formula  functional  ideal work of separation (unrelaxed) [J m-2]
single-layer SnSe on a HfSiS electrode  ML-r2SCAN+rVV10  0.38